According to ML-r2SCAN+rVV10, Tl(0001) bonded to Si-terminated Mo3Si(110) (A15 type) (remark: this method failed a lab check) has a work of separation W_sep of 1.37 J m-2.

At the ML-DFT-r2SCAN level, SrCaTiO4 (P3m1) shows an isotopically pure average lattice thermal conductivity at 300 K (r2SCAN, BTE) of 3.24 W/mK.

At the ML-r2SCAN+rVV10 level, the (010) surface of H2Te2O3F4 (Fdd2) shows a specific surface energy of 0.31 J m-2.

According to ML-r2SCAN with HSE06 band edges, GaN(10-10) covered by GdSi2 (remark: this method failed a lab check; 4f levels left out) has an n-type Schottky barrier height of 0.85 eV.

According to ML-DFT-r2SCAN, orthorhombic OsIr6Ti3K2O22 (Pnnm, No. 58) has a shear modulus of elasticity of 76 GPa.

According to ML-r2SCAN+rVV10 with HSE06 band edges, F-43m ZnS(110) on P3221 SiO2(01-11) has a valence band offset of ZnS with respect to SiO2 of 2.29 eV.

According to ML-r2SCAN+rVV10, triclinic C12H16GaNO5W (P-1, No. 2) has an electron band mass of 11.4 m0.

At the ML-DFT-r2SCAN level, La3LuZr4O14 (R-3m) shows a static dielectric constant ε0 of 33.7.

At the ML-r2SCAN+rVV10 level, ML PdSe2/NiAl(110) shows a work of adhesion W_adh for rigid separation of 2.63 J m-2.

At the ML-r2SCAN with HSE06 band edges level, Pb on Bi's site in Bi2Si2O7 (C2/m) (in the growth that favours it most) (remark: further charges may be stable) shows a formation energy with the Fermi level at midgap of -0.15 eV.

At the ML-DFT-HSE06 level, monoclinic NbSnYO6 (P2_1/c, No. 14) shows an estimated band-gap energy of 4.79 eV.

According to ML-r2SCAN+rVV10 with HSE06 band edges, Pt(001) bonded to SiO2(101) (α-cristobalite structure) has an n-type Schottky barrier height of 4.62 eV.

At the ML-r2SCAN+rVV10 with HSE06 band edges level, I4/mmm Sr3Ti2O7(001)/Fm-3m BaF2(111) shows a valence band offset of Sr3Ti2O7 with respect to BaF2 of 3.92 eV.

At the ML-DFT-r2SCAN level, a dilute O solute in Zr (P6/mmm) shows an impurity solution energy relative to its pure element of -3.70 eV.

According to an ML model of a learned potential, amorphous Ga–Si–S (28 at.% Ga, 16 at.% Si and 56 at.% S) has a mass density of 2.77 g/cm3.

According to ML-r2SCAN+rVV10 with HSE06 band edges, TiN(001) bonded to Y2SiO5(−111) (X2 oxyorthosilicate type) has an n-type Schottky barrier height of 2.01 eV.

According to ML-DFT-HSE06, C8Ag6F2CuN2 (C2/m) has an estimated band-gap energy of 0.07 eV.

According to ML-DFT-HSE06, triclinic Y10Fe3Te2Ru5O35 (P1, No. 1) has an estimated band-gap energy of 1.46 eV.

According to ML-HSE06 + SOC, a ZnTe/Ga0.3125Al0.6875Sb heterostructure, coherently strained to (001)-oriented GaAs (remark: this method failed a lab check) has a valence band offset of ZnTe with respect to Al0.6875Ga0.3125Sb of -0.57 eV.

At the ML-DFT-r2SCAN level, Ga and Ni on each other's sites in Ni2Ga (Pnma) (charge: 0) shows a site-exchange energy for two neighboring atoms of 1.23 eV.

According to ML-DFT-r2SCAN, trigonal ZrSc3N2Te2 (P3m1, No. 156) has an estimated band-gap energy of 0.00 eV.

At the ML-r2SCAN+rVV10 with HSE06 band edges level, F-43m ZnTe(110)/P4/mmm TlAlF4(001) shows a valence band offset of ZnTe with respect to TlAlF4 of 1.40 eV.

According to ML-DFT-r2SCAN, AgAl on top of a-HfO2 (remark: a learned potential made the glass) has a work of adhesion Wad for rigid separation of 1.73 J m-2.

According to ML-RPBE, the (100) face of cubic iron triantimonide (Im-3, No. 204) has an E_ads(N) from RPBE of 1.12 eV.